Estimated by a model fitted to DFT

CoAl(110) on NbO(110) (niobium monoxide structure) / ML-r2SCAN+rVV10 (remark: this method has passed no lab check, and failed one on pairs that react) / work of separation 2.9 J/m2
Co2Si(001) [Pnma]/VNi3(001) [I4/mmm] stack / ML-r2SCAN+rVV10 / work of separation 5.2 J/m2
Pm-3m FeNi3(100) on Pm-3m TiTc(100) / ML-r2SCAN+rVV10 / work of separation 4.8 J/m2
P4/mmm FePt(101) on Cmcm Fe3Al2Si4(001) / ML-r2SCAN+rVV10 / work of separation 3.8 J/m2
WN(10-10) [P-6m2]/Pd(111) [Fm-3m] stack / ML-r2SCAN+rVV10 / work of separation 2 J/m2
ZnF2(100) [P42/mnm]/AgCd2GaS4(100) [Pmn21] stack / ML-r2SCAN+rVV10 / work of separation 0.8 J/m2
PtTe2(0001) [P-3m1]/BeS(111)B [F-43m] stack / ML-r2SCAN+rVV10 (remark: this method failed a lab check: work of separation) / work of separation 0.4 J/m2
KErTe2(0001) [R-3m]/MgAl2Se4(0001) [R-3m] stack / ML-r2SCAN+rVV10 / work of separation 0.2 J/m2
I4/mmm SrGa4(112) on Imm2 Cu2SnTe3(010) / ML-r2SCAN+rVV10 / work of separation 0.9 J/m2
I4/m Ti5Se4(100) on I4/mmm TiAl3(001) / ML-r2SCAN+rVV10 / work of separation 1.4 J/m2
TlCl(100) [Pm-3m]/GaN(10-10) [P63mc] stack / ML-r2SCAN+rVV10 / work of separation 0.5 J/m2
Fe4N(110) [Pm-3m]/Cu6Sn5(001) [C2/c] stack / ML-r2SCAN+rVV10 / work of separation 3.1 J/m2